Formula	Symmetry	Theory	Bulk modulus B0 [GPa]
AgAu2NbSe4	P-42m	ML-r2SCAN+rVV10	31.6